{"compound": "Mg(0001) on TaN-ended TaN(11−21) (ε-TaN structure)", "method": "ML-r²SCAN+rVV10", "remark": "this method failed a lab check", "equilibrium contact angle [deg]": 0}